Machine-learning estimates, not calculations

Q: What does estimated r2SCAN+rVV10 give for P4/mmm FePt(100) on Cmc21 SrBi2Ta2O9(100) (remark: this method failed a lab check: work of separation)?
A: The ideal work of separation is 2.32 J/m2.

Task: estimate the estimated r2SCAN+rVV10 result for praseodymium oxytelluride (101) grown on gadolinium tantalate (010).
Answer: ideal work of separation 0.74 J/m2